These calculated values have been blurred a little, so none is exact

{"formula": "wurtzite GaN", "case": "Mn on the Ga sublattice directly beside a vacancy on the N sublattice", "xc": "approximate HSE06", "binding energy for Mn_Ga(-1) + v_N(+1) → Mn_Ga–v_N(0) [eV]": 1.41}
{"formula": "bulk hexagonal BN", "case": "Mg_B-N_B complex", "xc": "approximate HSE06", "binding energy (positive if they attract) (Mg_B(+1) + N_B(+1) → Mg_B–N_B(+2)) [eV]": 1.18}
{"formula": "bixbyite In2O3", "case": "C on O's site next to a vacancy of O", "xc": "approximate HSE06", "remark": "C_O–v_O(+6) may not be converged; the host may rearrange around C_O–v_O(+4)", "position of the +6/+4 level above the VBM [eV]": 1.52}
{"formula": "monoclinic HfO2", "case": "complex of Sn on the Hf site and a Sr_Hf substitution", "xc": "approximate HSE06", "remark": "the host may rearrange around Sn_Hf–Sr_Hf(0); the host may rearrange around Sr_Hf(0)", "binding energy (positive if they attract) (between neutral defects) [eV]": -0.14}
{"formula": "bulk 2H-MoS2", "case": "single Ti atom replacing Mo immediately neighbouring the C-on-S substitution", "xc": "approximate HSE06", "binding energy (positive if they attract) (C_S(0) + Ti_Mo(0) → C_S–Ti_Mo(0)) [eV]": 0.42}
{"formula": "monoclinic ZrO2", "sg": "P21/c", "case": "Sr on Zr's site next to interstitial F", "xc": "approximate HSE06", "remark": "Sr_Zr–F_i(0) can rearrange into a lower defect; the host may rearrange around Sr_Zr–F_i(0); Sr_Zr–F_i(-1) can rearrange into a lower defect; the host may rearrange around Sr_Zr–F_i(-1); Sr_Zr–F_i can rearrange into a lower defect", "(0/-1) level measured from the valence band maximum [eV]": 0.98}
{"formula": "alpha-Al2O3", "sg": "R-3c", "case": "Y_Al-V_Al pair", "xc": "approximate HSE06", "remark": "Y_Al–v_Al(+2) can rearrange into a lower defect; the host may rearrange around Y_Al–v_Al(+2); Y_Al–v_Al can rearrange into a lower defect; v_Al(+2) can rearrange into a lower defect; the host may rearrange around v_Al(+2); v_Al can rearrange into a lower defect", "defect-pair binding energy for Y_Al(0) + v_Al(+2) → Y_Al–v_Al(+2) [eV]": 0.78}
{"formula": "germanium", "case": "Bi on Ge's site next to N on Ge's site", "xc": "approximate HSE06", "Fermi-level-dependent binding energy at mid-gap [eV]": 1.42}
{"formula": "bromellite (BeO)", "case": "Li_Be substitution", "xc": "approximate HSE06", "position of the 0/-1 level above the VBM [eV]": 1.29}
{"formula": "3C-SiC", "case": "oxygen in place of one carbon atom beside carbon on the silicon site", "xc": "approximate HSE06", "complex binding energy with E_F at mid-gap [eV]": 2.12}
{"formula": "wurtzite AlN", "sg": "P63mc", "case": "first-neighbour pair formed by a single Zn atom replacing Al and one Ti atom in place of a host Al atom", "xc": "approximate HSE06", "complex binding energy for total charge -1 [eV]": 0.4}
{"formula": "B4 ZnO", "case": "N substituting for O next to S replacing an O atom", "xc": "approximate HSE06", "remark": "N_O–S_O(+4) may not be converged; N_O–S_O can rearrange into a lower defect", "position of the +4/+3 level above the VBM [eV]": 0.09}
{"formula": "rhombohedral LaAlO3", "case": "Hf on Al's site next to a vacancy of Al", "xc": "approximate HSE06", "remark": "the host may rearrange around Hf_Al–v_Al(+2); the host may rearrange around v_Al(+2); a lower state of v_Al(+2) may be missing", "binding energy at E_F = the valence band's top [eV]": -0.74}
{"formula": "2H-WS2", "case": "N_S-Ta_W pair", "xc": "approximate HSE06", "binding energy with pair and constituents neutral [eV]": -0.12}
{"formula": "HfZrO4", "sg": "Pc", "case": "Sr_Hf substitution beside a Ga atom occupying a Hf site, an ordered alloy", "xc": "approximate HSE06", "binding energy (positive if they attract) (Ga_Hf(-1) + Sr_Hf(-2) → Ga_Hf–Sr_Hf(-3)) [eV]": 0.47}
{"formula": "β-Ga2O3", "case": "S on the O sublattice paired with the Hf_Ga substitutional defect at nearest-neighbour distance", "xc": "approximate HSE06", "remark": "Hf_Ga–S_O(+5) may not be converged; the host may rearrange around Hf_Ga–S_O(+5)", "thermodynamic +5/+3 level above the valence band [eV]": 0.85}